Surrogate-model predictions

Task: estimate the surrogate HSE06 result for a defect pair of a cobalt substitutional on silicon and a vanadium substitutional on silicon in 4H-SiC.
Answer: pairing energy (positive means attraction) for Co_Si (q = +1) + vanadium_Si (q = +1) -> (Co_Si-vanadium_Si) (q = +2) -0.22 eV